Calculated results with some random noise added

compound & space group & system & method & remark & result \\
\hline
Sc2O3 & Ia-3 & carbon migration by the interstitial mechanism, bixbyite, charge -2 & approximate r2SCAN & - & diffusion barrier (in all three dimensions) 2.01 eV \\
NiSi2 & - & vacancy-assisted Co on Ni sites (with V_Ni), fluorite-type & approximate r2SCAN & The final single points moved r2SCAN's barrier by +0.30 eV, so it depends on the k-points, or on which electronic state a run finds; In r2SCAN the search met a form with two or more host atoms on other elements' sites, 2.0 eV under the path's top; The r2SCAN search in 96 sites also met a path whose top is at only about 3.0 eV & migration barrier (in all three dimensions) 4.49 eV \\
SiC & - & 0 state of B_Si with a neighbouring V_Si, 3C, unpaired electrons: 1 & approximate r2SCAN & - & energy barrier for diffusion (excluding formation) (in all three dimensions) 6.98 eV \\
Si2N2O & Cmc21 & S on interstitial sites in charge state 0, orthorhombic & approximate HSE06 & - & migration energy (along [0 0 1]) 0.58 eV \\
Cu2O & Pn-3m & Sn migration by the interstitial mechanism, cuprite, charge +2 & approximate r2SCAN & - & energy barrier for diffusion (excluding formation) (in all three dimensions) 0.03 eV \\
GaSb & F-43m & Ta migration by the interstitial mechanism, zinc-blende, charge +1, unpaired electrons: 2 & approximate r2SCAN & The search reached its limit of time before it had tried every likely hop, so a lower path is likelier than usual & rate-limiting migration barrier (in all three dimensions) 0.79 eV \\
Si & - & F_i in the +1 charge state, diamond-cubic & approximate r2SCAN & At the lowest form or the saddle a carrier is only weakly bound, and spreads over much of the supercell & migration energy (in all three dimensions) 2.06 eV \\
C54 TiSi2 & - & Cr_Ti-V_Ti pair & approximate r2SCAN & - & migration barrier (along [0 1 1]) 3.86 eV \\
tetragonal SrTiO3 & - & Sn_int with charge +4 & approximate r2SCAN & - & migration enthalpy (in all three dimensions) 1.88 eV \\
ZnO & P63mc & Mg migration by the vacancy mechanism, wurtzite, on Zn's site, paired with a vacancy of Zn, charge -2 & approximate r2SCAN & - & hopping barrier for long-range diffusion (within the (0 0 1) plane) 1.17 eV \\
TiO2 & - & Sr_Ti–V_Ti pair carrying total charge -6, rutile & approximate r2SCAN & The guest and the vacancy have formal charges of one sign, so they may repel, and be kept together only by the definition & migration barrier (in all three dimensions) 1.83 eV \\
rhombohedral YOF & - & +1 state of the Ru interstitial, unpaired electrons: 1 & approximate r2SCAN & The lowest form's or the saddle's largest moves, in the smaller cell and then in HSE06, add up to over 0.8 Å, so HSE06's value is less sure & migration barrier (within the (0 0 1) plane) 3.23 eV \\